Output of a DFT surrogate for known or invented materials (not calculations)

Calculations on Ca4Ho6O13 (I-43m) (T/K = 300) with ML-DFT (r2SCAN) yield a median group speed of heat-conducting phonon modes of 2.55 km s⁻¹.

With ML-r2SCAN+U, we obtain for Mn4Fe5Sn2Ge2O19 (P1) (T/K = 300) a median group speed of heat-conducting phonon modes of 3.31 km s⁻¹.

With ML-DFT (r2SCAN), we obtain for Cu3S2F2 (P21/c) (at 300 K) a median group speed of heat-conducting phonon modes of 1.94 km s⁻¹.

With ML-r2SCAN+U, we obtain for MnLa2WO8 (Cmmm) (at 300 K) a median group speed of heat-conducting phonon modes of 2.88 km s⁻¹.

Calculations on Sr3Mn2O6 (I4/mmm) (T/K = 300) with ML-r2SCAN+U yield a median group speed of heat-conducting phonon modes of 3.44 km s⁻¹.

With ML-DFT (r2SCAN), we obtain for BaSrAg2Se2Br2 (P4mm) (at 300 K) a median group speed of heat-conducting phonon modes of 1.48 km s⁻¹.

With ML-r2SCAN+rVV10, we obtain for LuAgTe2 (P-421m) (T/K = 300) a median group speed of heat-conducting phonon modes of 1.59 km s⁻¹.

Calculations on Li3Ca2MgP3 (Cmc21) (T/K = 300) with ML-r2SCAN+rVV10 yield a median group speed of heat-conducting phonon modes of 3.83 km s⁻¹.

Calculations on Sr6AlRh(BO3)6 (R-3) (T/K = 300) with ML-DFT (r2SCAN) yield a median group speed of heat-conducting phonon modes of 3.23 km s⁻¹.

With ML-r2SCAN+rVV10, we obtain for CaMg3Se6 (Cmcm) (at 300 K) a median group speed of heat-conducting phonon modes of 2.13 km s⁻¹.

Calculations on RbGaPH (P3m1) (at 300 K) with ML-DFT (r2SCAN) yield a median group speed of heat-conducting phonon modes of 2.19 km s⁻¹.

Calculations on CsAcHgTe3 (Cm) (at 300 K) with ML-r2SCAN+rVV10 yield a median group speed of heat-conducting phonon modes of 1.169 km s⁻¹.

With ML-r2SCAN+U, we obtain for K3MgCo2F9 (P2221) (T/K = 300) a median group speed of heat-conducting phonon modes of 2.57 km s⁻¹.

Calculations on BaCaCuO3 (C2/m) (at 300 K) with ML-DFT (r2SCAN) yield a median group speed of heat-conducting phonon modes of 2.93 km s⁻¹.

With ML-DFT (r2SCAN), we obtain for Li2PbNb6Cl18 (R-3) (T/K = 300) a median group speed of heat-conducting phonon modes of 1.86 km s⁻¹.

With ML-r2SCAN+rVV10, we obtain for B2GaAs3 (I-4m2) (T/K = 300) a median group speed of heat-conducting phonon modes of 3.24 km s⁻¹.

With ML-r2SCAN+U, we obtain for Sr6PrSn(BO3)6 (P-1) (at 300 K) a median group speed of heat-conducting phonon modes of 2.65 km s⁻¹.

With ML-r2SCAN+U, we obtain for cesium tetrachlorocobaltate (Pnma) (T/K = 300) a median group speed of heat-conducting phonon modes of 1.33 km s⁻¹.

With ML-r2SCAN+U, we obtain for rubidium cobalt fluoride (C2/m) (T/K = 300) a median group speed of heat-conducting phonon modes of 2.26 km s⁻¹.

Calculations on Ca4Te3S (P2/c) (T/K = 300) with ML-r2SCAN+rVV10 yield a median group speed of heat-conducting phonon modes of 2.28 km s⁻¹.

Calculations on Ag4HfTe4 (I-42m) (T/K = 300) with ML-DFT (r2SCAN) yield a median group speed of heat-conducting phonon modes of 1.31 km s⁻¹.

With ML-DFT (r2SCAN), we obtain for AgCdF3 (Pnma) (T/K = 300) a median group speed of heat-conducting phonon modes of 1.46 km s⁻¹.

Calculations on RbRhS2 (R-3m) (at 300 K) with ML-DFT (r2SCAN) yield a median group speed of heat-conducting phonon modes of 2.57 km s⁻¹.

Calculations on Rb4Cd5TeO9 (R3) (T/K = 300) with ML-DFT (r2SCAN) yield a median group speed of heat-conducting phonon modes of 1.88 km s⁻¹.